Predictions of a model fitted to DFT for possibly hypothetical materials (not first-principles results)

We ran ML-HSE on Al5In4Ga5Sb10P4 (R32) and found that its estimated band gap E_g is 0.96 eV.

We ran ML-r²SCAN on LaAl3(GaO3)4 (Cmc21) and found that its static k value is 13.1.

We ran ML-r²SCAN on Mg6Ir2Au (P-3m1) and found that its intraband plasma frequency is 4.91 eV.

When WAg2S4 (2L) is calculated with ML-r²SCAN+rVV10 (remark: this method failed a lab check), the work of separation is 0.235 J/m2.

We ran ML-r²SCAN on C and N on each other's sites in Al8C3N4 (R-3m) (charge: 0) and found that its formation energy of a close antisite pair is -1.03 eV.

When HfZn2B4Pt4Rh5 (P21/m) is calculated with ML-r²SCAN, the estimated band gap E_g is 0.00 eV.

When Y3Pd6Cr2 (Im-3m) is calculated with ML-r²SCAN, the intraband plasma frequency is 2.31 eV.

When Cr interstitial migration in Cr2Mn2O7 (Fd-3m) (ion charge: 3, path: the easiest) is calculated with ML-HSE06 on a learned potential's paths, the E_m is 1.50 eV.

When monolayer PtTe2 on Sn(101) is calculated with ML-r²SCAN+rVV10 with HSE06 band edges (remark: this method failed a lab check), the electron Schottky barrier is 0.70 eV.

We ran ML-r²SCAN on a neutral vacant Rh site in NaIn3Rh6 (P-1) (Rh-rich) and found that its formation energy E_f is 0.53 eV.

When C3H10N2O5 (Pna21) is calculated with ML-r²SCAN+rVV10, the m_e* is 7.6 m_e.

When MoCrGe4 (Cmmm) is calculated with ML-r²SCAN, the B_0 is 142 GPa.

We ran ML-r²SCAN+rVV10 on amorphous Ge19Zr15Ga14Se52 (remark: a learned potential made the glass) and found that its energy of formation is -0.62 eV atom⁻¹.

We ran ML-r²SCAN+rVV10 on Bi2TeSe5 (C2/m) and found that its B_0 is 27.2 GPa.

We ran ML-r²SCAN on NaIn4SbS8 (Cc) and found that its direction-averaged coefficient of linear thermal expansion (CLTE) at room temperature is 11.9 ×10⁻⁶ K⁻¹.

When In0.5Ga0.5Sb/CdSe on GaSb(001) is calculated with ML-HSE06 + spin-orbit coupling (remark: this method failed a lab check), the conduction band offset ΔE_c (positive if lower in In0.5Ga0.5Sb) is -0.49 eV.